These notes report only estimates from a machine-learned model of what the named methods would give, not calculations or measurements. Some random noise has been added.

Modelling Ba on Hf's site next to Zn on Zr's site in HfZrO4 (Pc, an ordered alloy) with ML-hybrid DFT (HSE06), one finds that the complex binding energy (neutral pair from neutral constituents, positive means attraction) is 0.9 eV.
Note that the ML-hybrid DFT (HSE06) binding energy of the complex (neutral pair from neutral constituents, > 0 is attractive) for Sr on In's site next to interstitial H in bixbyite In2O3 (Ia-3) is 2.9 eV.
The ML-r2SCAN+rVV10 functional places the work of separation for an interface holding H at a coverage of 0.58 ML between AgMg(110) and ZnTiO3(0001) (remark: this method failed a lab check: a work of adhesion's change between two substrates) at about 1.4 J/m^2.
At the ML-hybrid DFT (HSE06) level, the binding energy (positive if they attract) (between neutral defects) for Co replacing B complexed with interstitial Au in h-boron nitride is about 2.30 eV.
Turning to Pd(001)/RuO2(100) with P at a coverage of 0.45 ML between film and substrate (remark: this method has passed no lab check, and failed one on pairs that react), the ML-r2SCAN+rVV10 relaxed work of adhesion amounts to about 1.8 J/m^2.
ML-hybrid DFT (HSE06) | boron at an interstitial site adjacent to chlorine at an interstitial site in diamond (C) | binding energy Eb (> 0 is attractive) for neutral pair from neutral constituents | 6.00 eV
When the As_Ge substitutional defect at an interface site in the ZrGe2/Ge(100) stack (remark: an idealized interface) is treated with ML-DFT (r2SCAN), the segregation energy (best interface site versus semiconductor bulk, negative values favour pile-up) is -1.0 eV.
Note that the ML-hybrid DFT (HSE06) binding energy (positive if they attract) (between neutral defects) for a gold–aluminum defect pair (Auᵢ–Al(Ge)) in zincblende SiGe (F4̄3m, #216, ordered alloy) is 0.74 eV.
[ML-hybrid DFT (HSE06)] The binding energy E_b (> 0 is attractive) for neutral defects for the Zn–B complex (Zn_i–B_Ge) in zincblende Si0.5Ge0.5 (an ordered alloy) is 1.32 eV.
The interfacial dopant segregation energy obtained with ML-DFT (r2SCAN) for the V/Si(110) heterointerface hosting Sn substituting for Si (remark: an idealized interface) is -0.4 eV.
For Ru on Si(111) with an interstitial F atom at the interface (remark: an idealized interface), we find the ML-DFT (r2SCAN) minimum segregation energy (interface minus semiconductor interior, at the most favourable site) to be about -1.05 eV.
With ML-hybrid DFT (HSE06), the binding energy Eb for neutral pair from neutral constituents (positive if bound) for oxygen-site selenium next to scandium-site bismuth in cubic scandia (Ia-3) is 0.7 eV.
Q: What is the ML-hybrid DFT (HSE06) Eb (positive = bound) for neutral pair from neutral constituents for a vacancy of Cu next to Sb on Cu's site in Cu2O (Pn-3m)? A: 1.9 eV.
The short answer is that the ML-hybrid DFT (HSE06) Eb (> 0 is attractive) for neutral pair from neutral constituents for Br on Se's site next to Si on Se's site in zinc-blende ZnSe (F-43m) is 2.1 eV.
What does ML-DFT (r2SCAN) give for the interfacial segregation energy (energy at the preferred interface site, taking the semiconductor interior as zero) of the Ru_i defect where YS meets Si(111) (remark: an idealized interface)? -1.3 eV.
[ML-hybrid DFT (HSE06)] The neutral-state binding energy for a complex of Te occupying one Se site and an empty Mo lattice site at nearest-neighbour separation in ML MoSe2 is 0.8 eV.
In the case of the Ge3PV cluster in Si-I, the overall cluster binding energy (all species neutral, positive when more stable than the fully separated parts) from ML-hybrid DFT (HSE06) is 3.4 eV.
The ML-hybrid DFT (HSE06) result for the binding energy (positive if they attract) (between neutral defects) of a vanadium substitutional paired with a Ru substitutional in diamond-cubic germanium is 1.9 eV.
